In3GaO6 (Ia-3), interstitial Hf / an ML model of the study of a defect (r2SCAN, against HSE06's band edges) (remark: further charges may be stable) / defect formation enthalpy at mid-gap E$_{F}$ under the growth conditions most favourable to the defect: 0.0 eV
cubic CdTe (F$\bar{4}$3m), As atom occupying a Te lattice site, Δμ at the growth limit of lowest defect ΔH$_{f}$ / ML-r2SCAN+rVV10 with HSE06 band edges (remark: further charges may be stable) / formation energy (E$_{F}$ = E$_{g}$/2): 0.4 eV